Estimated by a model fitted to DFT

crystal & theory & remark & W$_{sep}$ [J/m2] \\
\hline
Cmce Ba2PdF6(100) on I4/m Ba2CaWO6(110) & ML-predicted r2SCAN+rVV10 & - & 1.3 \\
osmium(0001) on a baddeleyite-structured hafnium oxide (111) substrate & ML-predicted r2SCAN+rVV10 & this method failed a lab check: a work of adhesion's change between two substrates & 1.5 \\
I41md NbP(101) on Fm-3m ScSe(100) & ML-predicted r2SCAN+rVV10 & - & 2.1 \\
ScRh$_{3}$(111) [Pm$\bar{3}$m] with a hafnium(0001) [P6$_{3}$/mmc] overlayer & ML-predicted r2SCAN+rVV10 & - & 5.1 \\
BaAgSb(0001) [P6$_{3}$/mmc] with an Y$_{5}$Ge$_{3}$(10$\bar{1}$0) [P6$_{3}$/mcm] overlayer & ML-predicted r2SCAN+rVV10 & this method failed a lab check: work of separation & 1.1 \\
dizirconium silicide (211) [I4/mcm] with a copper(100) [Fm$\bar{3}$m] overlayer & ML-predicted r2SCAN+rVV10 & - & 3.1 \\
K(110) on ZrSiO4(100) (zircon structure) & ML-predicted r2SCAN+rVV10 & this method failed a lab check: a work of adhesion's change between two substrates & 0.7 \\
Ce(111) on HfSiO4(100) (zircon structure) & ML-predicted r2SCAN+rVV10 & this method failed a lab check: a work of adhesion's change between two substrates & 1.5 \\